Machine-learning estimates, not calculations

Task: estimate the surrogate r²SCAN+rVV10 result for a film of monoclinic hafnium tritelluride (001) on fcc aluminum(100).
Answer: work of separation W_sep 0.63 J/m^2

Q: What does surrogate r²SCAN+rVV10 give for a film of orthorhombic Ag₃Sn(001) on tetragonal ditungsten boride (101)?
A: The work of separation W_sep is 2.67 J/m^2.

Task: estimate the surrogate r²SCAN+rVV10 result for a film of cubic LiZn(110) on trigonal hafnium disulfide (0001) (remark: this method failed a lab check: work of separation).
Answer: work of separation W_sep 0.89 J/m^2

Q: What does surrogate r²SCAN+rVV10 give for a film of α-Ti₃SiC₂(0001) on cubic rubidium oxide (111) (remark: this method failed a lab check: work of separation)?
A: The work of separation W_sep is 0.65 J/m^2.

Q: What does surrogate r²SCAN+rVV10 give for Cmcm DyCl3(021) on I41/amd TiO2(101)?
A: The work of separation W_sep is 0.49 J/m^2.

Q: What does surrogate r²SCAN+rVV10 give for Im-3m Mo(111) on R-3m RbLaO2(10-14) (remark: this method failed a lab check: work of separation)?
A: The work of separation W_sep is 1.28 J/m^2.

Task: estimate the surrogate r²SCAN+rVV10 result for Im-3m Mo(110) on P63/mmc Na3As(0001) (remark: this method failed a lab check: work of separation).
Answer: work of separation W_sep 1.32 J/m^2

Q: What does surrogate r²SCAN+rVV10 give for a film of tetragonal Ta₂Ni(211) on rhombohedral bismuth(0001)?
A: The work of separation W_sep is 2.15 J/m^2.